Machine-learning estimates, not calculations

zinc-blende SiGe, Au_Ge-O_i pair, an ordered alloy
functional: ML-HSE06
binding energy evaluated at the valence band's top: 0.57 eV

wurtzite BeO in P63mc, V_O-Ni_i pair
functional: estimated HSE06
fixed-charge binding energy (q = -3): 3.19 eV

m-ZrO2, N_O-O_i complex
functional: ML-HSE06
stabilization energy of the pair in N_O(+4) + O_i(+2) → N_O–O_i(+6): 0.9 eV

α-Al2O3, C_Al substitutional defect with the Mo_Al substitutional defect as its nearest neighbour
functional: estimated HSE06
binding energy in the neutral charge state: 1.63 eV